Predictions of a model fitted to DFT for real and hypothetical materials.

We ran ML-r2SCAN+rVV10 with HSE06 band edges on tetragonal CoPt (101) on a tetragonal Ga2AsP (100) [zincblende (110)] substrate, lattice match 4 (remark: this method failed a lab check) and found that its p-type SBH is 0.9 eV. When rhombohedral CaIrAl2O6 in R-3m is calculated with ML-r2SCAN+U, the FM stabilisation energy against the most favourable competing order is -2 meV per magnetic atom.